{"formula": "V2MoPd", "sg": "P4/nmm", "case": "(100) surface", "xc": "ML-PBEsol", "work function [eV]": 4.05}
{"formula": "Ga3AgO", "sg": "I4/mcm", "case": "(100) surface", "xc": "ML-r2SCAN+rVV10", "work function [eV]": 4.32}